# Approximate values from a learned model for real and hypothetical materials (not simulated directly)

* PbMg23Zn8S32 (P-42m): ML-r2SCAN+rVV10 effective mass (holes) 1.6 m₀
* Al0.5Ga0.5N/In0.0625Al0.9375N on Al0.875Ga0.125N(0001): ML-HSE06 + spin-orbit coupling (remark: this method failed a lab check) conduction band offset Ec(second layer) − Ec(first layer) 0.4 eV
* Ca7Si8Ag4O27 (P-1): ML-r²SCAN shear elastic modulus 40 GPa
* V2ZnSi3 (P-1), (2-10) surface: ML-r²SCAN surface energy per unit area 1.7 J/m2
* monoclinic AgGeIrO6 (C2/c): ML-r²SCAN predicted band gap Eg 0.1 eV
* YFeSi2 (Cmcm): ML-r²SCAN plasma frequency 2.8 eV
* rhombohedral Sr2O(CN2) (R-3m), Y dopant on a Sr site: ML-r2SCAN with HSE06 band edges (remark: further charges may be stable) (+1/0) level relative to the valence band maximum 4.4 eV
* V2O5(001) with a Pt(111) overlayer: ML-r2SCAN+rVV10 with HSE06 band edges Ec − EF at the interface 0.5 eV
* P63/mmc MnAs(10-10) on Pbam Bi2Al4O9(001): ML-r2SCAN+rVV10 (remark: this method failed a lab check) work of separation W_sep 0.4 J/m2
* amorphous Si0.56Hf0.24Ba0.2O1.055N0.497: ML-r2SCAN+rVV10 (remark: a learned potential made the glass) E-modulus 93 GPa
* NaNbO3–LaSc0.5Lu0.5O3 heterointerface, strained to PrScO3 (001): an ML model of a dielectric-dependent hybrid + spin-orbit coupling (remark: this method failed a lab check) valence band offset Ev(first layer) − Ev(second layer) -0.1 eV
* tetragonal MnAcTeO6 (P42nm): ML-r2SCAN+U (remark: without LO-TO splitting) highest phonon wavenumber at q = 0 (without LO–TO splitting) 736 cm-1